Mn2Al intermetallic in I4/mmm, #139 by ML-DFT (r2SCAN) -> ω_p 3.9 eV
L12 LuPd3 by ML-DFT (r2SCAN) -> ω_p 4.8 eV
Cu6Ga2P in P-62m by ML-DFT (r2SCAN) -> ω_p 5.7 eV
CaAgZnNa intermetallic in F-43m, #216 by ML-DFT (r2SCAN) -> ω_p 6.3 eV